# ML estimates for real and hypothetical materials (not first-principles results)

With ML-r2SCAN, we obtain for Zn3B4Ge6N14 (P3) a cohesive energy E_c of 4.96 eV atom⁻¹.